Neural-network predictions for materials that may not exist (not first-principles results)

Crystal	Functional	Remark	Young's modulus [GPa]
a-As$_{0.33}$W$_{0.3}$Sb$_{0.26}$Ge$_{0.11}$	ML-r2SCAN+rVV10	a learned potential made the glass	70
Na$_{0.74}$Al$_{0.26}$ amorphous alloy	ML-DFT (r2SCAN)	a learned potential made the glass; the modulus is about 15% above a fully relaxed glass's	21.2
amorphous silicon boron oxynitride (Si$_{0.87}$B$_{0.13}$O$_{0.232}$N$_{1.135}$)	ML-r2SCAN+rVV10	a learned potential made the glass	226
a-Hf$_{0.86}$Sc$_{0.09}$Mg$_{0.05}$O$_{1.91}$	ML-r2SCAN+rVV10	a learned potential made the glass	150
a-N$_{0.68}$Ba$_{0.23}$B$_{0.09}$	ML-DFT (r2SCAN)	a learned potential made the glass; the modulus is about 15% above a fully relaxed glass's	36.2
amorphous Ga75Zn25 oxide	ML-r2SCAN+rVV10	a learned potential made the glass	105
amorphous phosphorus silicon zirconium oxynitride (P$_{0.59}$Si$_{0.29}$Zr$_{0.12}$O$_{0.985}$N$_{0.873}$)	ML-r2SCAN+rVV10	a learned potential made the glass	125
amorphous Ge21In14Te65	ML-r2SCAN+rVV10	a learned potential made the glass	24.0
amorphous hafnium germanium zirconium oxynitride (Hf$_{0.47}$Ge$_{0.36}$Zr$_{0.17}$O$_{0.225}$N$_{1.183}$)	ML-r2SCAN+rVV10	a learned potential made the glass	152
amorphous In80W13Sb7 oxide	ML-r2SCAN+rVV10	a learned potential made the glass	97
amorphous tungsten zirconium oxynitride (W$_{0.56}$Zr$_{0.44}$O$_{1.558}$N$_{0.668}$)	ML-r2SCAN+rVV10	a learned potential made the glass	104
a-Se$_{0.47}$S$_{0.35}$Ge$_{0.18}$	ML-r2SCAN+rVV10	a learned potential made the glass	11.7
a-Zn$_{0.56}$W$_{0.44}$O$_{1.88}$	ML-r2SCAN+rVV10	a learned potential made the glass	52.1
amorphous Si75Co25 oxide	ML-r2SCAN+rVV10	a learned potential made the glass	63
amorphous Si53Fe42Al5 oxide	ML-r2SCAN+rVV10	a learned potential made the glass	66
a-Sn$_{0.6}$Hf$_{0.24}$In$_{0.12}$Ga$_{0.04}$O$_{1.92}$	ML-r2SCAN+rVV10	a learned potential made the glass	131